Output of a DFT surrogate for materials that may not exist

According to ML-DFT-r2SCAN, the (100) surface of CoRuSb4 (P2/m) has a surface energy of 0.98 J/m².

According to ML-DFT-r2SCAN, a (0001)-oriented surface of ZnGaSn (P-6m2, #187) has a surface energy of 0.35 J/m².

According to ML-DFT-r2SCAN, a (110)-oriented surface of Dy2HfZn18Ag6 (Fm-3m, #225) has a surface energy of 1.25 J/m².

At the ML-r2SCAN+rVV10 level, a (001)-oriented surface of CsMn4Ge3 (P4/mmm, #123) shows a surface energy of 0.35 J/m².

At the ML-DFT-r2SCAN level, a (001)-oriented surface of Ti8Si16O47Se (P1, #1) shows a surface energy of 0.60 J/m².

According to ML-r2SCAN+rVV10, a (11-1)-oriented surface of Cs6NaMn5Br18 (P-1, #2) has a surface energy of 0.26 J/m².

According to ML-DFT-r2SCAN, a (103)-oriented surface of Al3W (P4/nmm, #129) has a surface energy of 1.60 J/m².

According to ML-DFT-r2SCAN, the (21-30) surface of Y2RhAl3 (P63/mmc) has a surface energy of 1.49 J/m².

According to ML-DFT-r2SCAN, the (0001) surface of Zr5Nb8Al3C6S3 (P31m) has a surface energy of 0.97 J/m².

At the ML-r2SCAN+rVV10 level, a (010)-oriented surface of Cs3MoS3 (C2/m, #12) shows a surface energy of 0.26 J/m².

At the ML-DFT-r2SCAN level, the (100) surface of RbTaO3 (P4mm) shows a surface energy of 0.84 J/m².

According to ML-r2SCAN+rVV10, a (11-2)-oriented surface of Pb7ZnTi12S32 (Cm, #8) has a surface energy of 0.46 J/m².